Values estimated by a neural network for real and hypothetical materials (not calculations):

1. amorphous Sb18As10Si2S61Se9: ML-r2SCAN+D3 (remark: a learned potential made the glass) formation energy -0.11 eV/atom
2. amorphous Te-Si-Ge (16 at.% Si and 4 at.% Ge, balance Te): ML-r2SCAN+D3 (remark: a learned potential made the glass) formation energy 0.07 eV/atom
3. amorphous Si60Ta40 oxide: ML-r2SCAN meta-GGA (remark: a learned potential made the glass) formation energy -2.92 eV/atom
4. amorphous Sb-Ge-Si (33 at.% Ge and 22 at.% Si, balance Sb): ML-r2SCAN+D3 (remark: a learned potential made the glass) formation energy -0.03 eV/atom
5. amorphous SiScON (27.4 at.% Si, 11.7 at.% Sc, 37.7 at.% O and 23.1 at.% N): ML-r2SCAN meta-GGA (remark: a learned potential made the glass) formation energy -2.36 eV/atom
6. amorphous Se-As-Ge-Te (29 at.% As, 8 at.% Ge and 7 at.% Te, balance Se): ML-r2SCAN+D3 (remark: a learned potential made the glass) formation energy -0.05 eV/atom
7. amorphous Te-Se-As-Si (24 at.% Se, 14 at.% As and 4 at.% Si, balance Te): ML-r2SCAN+D3 (remark: a learned potential made the glass) formation energy 0.05 eV/atom
8. amorphous SiMgLaTiON (17.7 at.% Si, 9.3 at.% Mg, 9.3 at.% La, 4 at.% Ti, 46 at.% O and 13.7 at.% N): ML-r2SCAN meta-GGA (remark: a learned potential made the glass) formation energy -2.70 eV/atom
9. amorphous Se-Sb-Ga (21 at.% Sb and 18 at.% Ga, balance Se): ML-r2SCAN+D3 (remark: a learned potential made the glass) formation energy -0.34 eV/atom
10. a-Si0.9Ta0.06Ti0.04Ox: ML-r2SCAN meta-GGA (remark: a learned potential made the glass) formation energy -2.93 eV/atom
11. amorphous Te-As-S-Si (18 at.% As, 11 at.% S and 6 at.% Si, balance Te): ML-r2SCAN+D3 (remark: a learned potential made the glass) formation energy 0.03 eV/atom
12. amorphous Sn77V23 oxide: ML-r2SCAN meta-GGA (remark: a learned potential made the glass) formation energy -2.05 eV/atom